Output of a DFT surrogate (not simulated directly):

When monoclinic Sr5(SbO4)2(SeO4)Se [Pm] is calculated with ML-HSE06, the estimated electronic band gap is 3.7 eV.
When a (11-20)-oriented surface of rhombohedral Ca2NiZn [R3m] is calculated with ML-r2SCAN+rVV10, the work function is 3.0 eV.
We ran an ML model of a learned potential on Ga–Si–As–Se glass (17 at.% Ga, 5 at.% Si, 38 at.% As and 40 at.% Se) and found that its ρ_mass is 4.4 g/cm3.
When a (010)-oriented surface of alpha-lithium metaborate (from the bulk band edges) is calculated with ML-HSE06, the ionization potential (IP) is 7.7 eV.
We ran ML-r2SCAN on hexagonal InCo2Pt3 [P6/mmm] and found that its electron-phonon resistivity at 300 K is 15 μΩ cm.
When SnF4 [Cmce] is calculated with ML-r2SCAN+rVV10, the formation energy per atom is -2.7 eV atom⁻¹.
We ran ML-r2SCAN on a (10-11)-oriented surface of rhombohedral Y3N2 [R-3c] and found that its work function is 2.9 eV.
When Sn0.33Mg0.29In0.27Ga0.11Ox glass is calculated with ML-r2SCAN (remark: a learned potential made the glass), the static k value is 14.
When a (011)-oriented surface of orthorhombic Ru2Ge3 [Pmmn] is calculated with ML-r2SCAN+rVV10, the work function is 4.7 eV.
We ran ML-r2SCAN+rVV10 on amorphous Fe71Ga16Al13 oxynitride with 30% N (remark: a learned potential made the glass) and found that its Young's modulus is 119 GPa.
When Br migration by the vacancy mechanism in Nd3Si2S8Br [C2/c] (charge: -1, path: the easiest) is calculated with ML-HSE06 on a learned potential's paths, the migration energy barrier is 1.6 eV.
We ran ML-r2SCAN and HSE06 on triclinic Li3Sc2TaNbSbO12 [P-1] and found that its electronic contribution to the dielectric constant is 4.1.
We ran ML-r2SCAN+rVV10 on Ba2SnTeSe5 [Cmc21] and found that its estimated electronic band gap is 0.0 eV.
We ran ML-r2SCAN on the (100) surface of Cs4NaTa5O15 [Pm] and found that its E_surf is 0.4 J m-2.
We ran an ML model of the study of adsorption in HSE06 (starting from r2SCAN's structures) on the (321) surface of PdAlTe2 [I-42d] and found that its CO adsorption energy (HSE06) is -0.6 eV.
When an InP/In0.4375Ga0.5625As0.5625P0.4375 heterostructure grown on InP(001) is calculated with ML-HSE06 + SOC (remark: this method failed a lab check), the valence band offset (first layer relative to the second layer) is -0.4 eV.